Learned estimates of DFT results for possibly hypothetical materials

According to ML-r2SCAN+rVV10 shifted to the HSE06 gap, Na<sub>2</sub>PbCeSe<sub>4</sub> [No. 10] has a static electronic birefringence of 0.43.
According to ML-r2SCAN+rVV10 shifted to the HSE06 gap, KTh2Sb3 [P-3m1] has a static electronic birefringence of 0.49.
According to ML-r2SCAN+rVV10 shifted to the HSE06 gap, Li<sub>2</sub>BiInCl<sub>6</sub> [No. 148] has a static electronic birefringence of 0.0221.
According to ML-r2SCAN shifted to the HSE06 gap, KCuF<sub>3</sub> [No. 140] has a static electronic birefringence of 0.047.
At the ML-r2SCAN shifted to the HSE06 gap level, GdYO<sub>3</sub> [No. 62] shows a static electronic birefringence of 0.058.
At the ML-r2SCAN+rVV10 shifted to the HSE06 gap level, Fr<sub>2</sub>AsSBr<sub>9</sub> [No. 47] shows a static electronic birefringence of 0.141.
According to ML-r2SCAN+rVV10 shifted to the HSE06 gap, CsSrPSe<sub>4</sub> [No. 11] has a static electronic birefringence of 0.059.
According to ML-r2SCAN+rVV10 shifted to the HSE06 gap, RbZnBr<sub>3</sub> [No. 36] has a static electronic birefringence of 0.036.
According to ML-r2SCAN shifted to the HSE06 gap, Sc<sub>3</sub>Mg<sub>2</sub>Sb<sub>3</sub>O<sub>14</sub> [No. 166] has a static electronic birefringence of 0.0187.
At the ML-r2SCAN+U shifted to the HSE06 gap level, CuNiF<sub>4</sub> [No. 14] shows a static electronic birefringence of 0.047.
At the ML-r2SCAN+rVV10 shifted to the HSE06 gap level, C28H22O2N2 [P-1] shows a static electronic birefringence of 0.48.
At the ML-r2SCAN shifted to the HSE06 gap level, Zn<sub>2</sub>ScTaN<sub>4</sub> [No. 10] shows a static electronic birefringence of 0.29.
According to ML-r2SCAN shifted to the HSE06 gap, BaSn(SO<sub>4</sub>)<sub>2</sub> [No. 147] has a static electronic birefringence of 0.0226.
At the ML-r2SCAN+rVV10 shifted to the HSE06 gap level, MgBrH [No. 11] shows a static electronic birefringence of 0.036.
According to ML-r2SCAN shifted to the HSE06 gap, Na2CeSe3 [C2/m, No. 12] has a static electronic birefringence of 0.153.
According to ML-r2SCAN+U shifted to the HSE06 gap, Ba<sub>3</sub>CoRu<sub>2</sub>O<sub>9</sub> [No. 194] has a static electronic birefringence of 0.185.